Task: estimate the ML-r2SCAN meta-GGA result for a (120)-oriented Sc₆GaW₃ surface in P2₁/m, no. 11.
Answer: work function 3.41 eV

Task: estimate the ML model of the study of a defect (r2SCAN+rVV10, against HSE06's band edges) result for the point defect Hᵢ in In₄AsP₃ in P-43m, no. 215 (remark: further charges may be stable).
Answer: defect's formation energy in mid-gap, under the growth that favours it 1.47 eV